README: all listed values are machine-learned estimates of what the stated method would give and should not be cited as calculations or measurements. Some random noise has been added.

For an interface between TaIr3 and Si(001) containing a substitutional In atom (remark: an idealized interface), the segregation energy expected from surrogate r2SCAN is -1.1 eV.
System: the interface between TiAl(101) and ZrO2-ended BaZrO3(001) (cubic perovskite structure) containing 10.2 atoms/nm² of O (remark: not checked against measurements); functional: surrogate r2SCAN; impurity-modified work of separation: about 0.8 J/m².
Within the surrogate HSE06 approximation, the binding energy for Mn occupying one Ge site immediately neighbouring a substitutional Re atom in Ge (Fd-3m) (remark: all defects neutral) takes the value 1.7 eV.
System: an extra Sc atom between lattice sites at the Si(110) face beneath a layer of Gd3Si5 (AlB2 type with ordered vacancies) (remark: an idealized interface); functional: surrogate r2SCAN; dopant segregation energy (positive if the dopant prefers the semiconductor interior to every interface site): -3.12 eV.
For the Pd(001)-on-BaO-ended cubic perovskite-type BaTiO3(001) interface carrying Mn at a coverage of 1.00 ML (remark: not checked against measurements), the relaxed film-substrate work of separation expected from surrogate r2SCAN is 1.3 J/m2.
Note that the surrogate HSE06 stepwise interstitial binding energy for the complex formed when interstitial F joins a vacancy whose nearest neighbours include three Be in silicon (remark: all defects neutral) is 3.2 eV.
Question: For Cu at an interstitial site at the boundary between Si(001) and a film of Co (remark: an idealized interface), what is the segregation energy per dopant atom in surrogate r2SCAN? Answer: -1.3 eV.
The relaxed separation work (lower of the values for leaving the impurity on the film or on the substrate) obtained with surrogate r2SCAN+rVV10 for RuAl(110)/ReB2(11-20) (rhenium diboride structure) with 9.4 Cl atoms per square nanometre between film and substrate (remark: this method has passed no lab check, and failed one on pairs that react) is 0.9 J/m2.
The trap binding energy (last interstitial only, all species neutral, positive if trapped) obtained with surrogate HSE06 for a complex of one vacancy and three Te on adjoining lattice sites in Ge with an extra Cr atom between lattice sites attached is 1.4 eV.
